Machine-learning estimates, not calculations

Calculations on the Be_In-C_i pair in zinc-blende InP with ML-estimated HSE06 yield a fixed-charge binding energy for Be_In(-1) + C_i(+2) → Be_In–C_i(+1) of 1.83 eV.